A fitted model's guesses for possibly hypothetical materials

We ran ML-r²SCAN on the (10-10) surface of Zr3Te4 [P6_3/m] and found that its E_ads(H) from r2SCAN is -1.45 eV.